# Values estimated by a neural network for real and hypothetical materials

1. Fr2HfFBr5 in I4mm: ML-r2SCAN+rVV10 shifted to the HSE06 gap refractive index at 589 nm (along c) 1.84